Estimated by a model fitted to DFT

## SiC (P63mc), C-site F with an adjacent C vacancy with charge +1, 4H
ML-predicted HSE06 results
diffusion barrier: 3.76 eV

## Ge-I, Sb substituting for Ge as a nearest neighbour of an interstitial Cr atom
estimated HSE06 results
binding energy (positive if they attract) (Sb_Ge(+1) + Cr_i(+1) → Sb_Ge–Cr_i(+2)): -0.18 eV

## hafnon, HfSiO4, nearest-neighbor pair of substitutional Sb on the Si sublattice and La substituting for Si
ML-predicted HSE06 results
complex binding energy, La_Si(-1) + Sb_Si(+1) → La_Si–Sb_Si(0): 0.35 eV

## GaAs, O interstitial carrying total charge 0, zinc-blende
ML-predicted HSE06 results
activation energy for migration: 2.07 eV

## bixbyite Sc2O3, P on O's site next to interstitial Na
ML-HSE06 results
remark: shallow levels aren't counted
+2/0 charge-state transition energy above the VBM: 2.46 eV

## zinc-blende ZnSe, P(i)(+3)
ML-predicted HSE06 results
rate-limiting migration barrier: 1.04 eV

## orthorhombic Si2N2O, As in place of one Si atom paired with Ge at a Si site
surrogate HSE06 results
complex binding energy, As_Si(+1) + Ge_Si(0) → As_Si–Ge_Si(+1): 0.08 eV

## monoclinic HfO2 (P21/c), Nb_Hf-Cu_i pair
ML-estimated HSE06 results
binding energy of the complex formed via Nb_Hf(+1) + Cu_i(+2) → Nb_Hf–Cu_i(+3): -0.32 eV

## w-AlN, P on N's site next to Si on Al's site
ML-estimated HSE06 results
binding energy for P_N(+1) + Si_Al(+1) → P_N–Si_Al(+2): -0.33 eV

## wurtzite ZnO, interstitial Cr as a nearest neighbour of the Ge_Zn substitutional defect
ML-predicted HSE06 results
binding energy for Ge_Zn(+2) + Cr_i(+2) → Ge_Zn–Cr_i(+4): -1.65 eV

## wurtzite GaN, S in place of one N atom next to a Ga vacancy
ML-estimated HSE06 results
remark: shallow levels aren't counted
transition level below conduction band (-1/-2): 1.31 eV

## HfZrO4 (Pc), potassium in place of one hafnium atom paired with a N_i interstitial, an ordered alloy
ML-estimated HSE06 results
binding energy (positive if they attract) (K_Hf(-3) + N_i(+2) → K_Hf–N_i(-1)): 1.77 eV

## hexagonal La2O3, one Ge atom in place of a host La atom and Na at an interstitial site on neighbouring sites
estimated HSE06 results
remark: shallow levels aren't counted
+2/0 level, VBM-referenced: 3.31 eV

## rhombohedral LaAlO3 (R-3c), substitutional As on the La sublattice paired with substitutional Re on the Al sublattice
ML-predicted HSE06 results
remark: shallow levels aren't counted
position of the +5/+4 level above the VBM: 1.84 eV

## ZrSiO4 (I41/amd), 1NN complex of the Fe-on-Zr substitution with the Li_i defect
estimated HSE06 results
remark: shallow levels aren't counted
position of the +2/+1 level above the VBM: 0.24 eV

## fluorite CeO2, one Na atom in an interstitial position immediately neighbouring one Sn atom in place of a host Ce atom
ML-predicted HSE06 results
binding energy for all-neutral constituents: 0.79 eV

## zinc-blende CdTe (F-43m), Nb_Cd-N_i pair
ML-estimated HSE06 results
remark: shallow levels aren't counted
ε(+2/0) measured down from the conduction band edge: 1.36 eV

## InGaZnO4 (P2/m), Re_In substitution beside Hf on the In site, an ordered alloy
estimated HSE06 results
equilibrium binding energy at the valence band's top: -1.85 eV

## β-Ga2O3, Ti on Ga's site next to Y on Ga's site
surrogate HSE06 results
binding energy (positive if they attract) (between neutral defects): 0.04 eV

## tetragonal SrTiO3, nearest-neighbour configuration of the Ca-on-Ti substitution and the K-on-Sr substitution
ML-HSE06 results
remark: shallow levels aren't counted
(-1/-3) level measured from the valence band maximum: 0.94 eV

## θ-Al2O3, C_O substitution paired with a H atom at an interstitial site
ML-estimated HSE06 results
E_B (neutral): 3.94 eV

## quartz (SiO2) (P3221), Ga at an O site paired with P on the O site
ML-estimated HSE06 results
remark: shallow levels aren't counted
E(+4/+3) − E_VBM: 0.11 eV

## W (Im-3m), vacancy-mediated P diffusion, bcc, on W's site, paired with a vacancy of W
estimated r2SCAN results
energy barrier for diffusion (excluding formation): 2.01 eV

## GeO2 (P3121), As(i) in the +5 charge state, α-quartz
ML-estimated r2SCAN results
rate-limiting migration barrier: 1.6 eV